Output of a DFT surrogate for materials that may not exist (not simulated directly):

* Ni₂P/AlN (0001) Schottky junction: ML-r²SCAN with HSE06 band edges (remark: this method failed a lab check) φ_Bn 2.6 eV
* strontium lithium antimonide (SrLiSb) (P6₃/mmc), Sbᵢ defect, in the growth regime where the defect forms most readily: ML-r²SCAN with HSE06 band edges (remark: further charges may be stable) formation energy with the Fermi level at midgap 2.6 eV
* Ag3Sn on AlGaAs2(110): ML-r2SCAN interface energy 0.7 J m⁻²
* a-Si₀.₇₄Al₀.₂₆O₀.₇₆₆N₀.₇₃₆: ML-r²SCAN+rVV10 (remark: a learned potential made the glass) elastic modulus (E) 171 GPa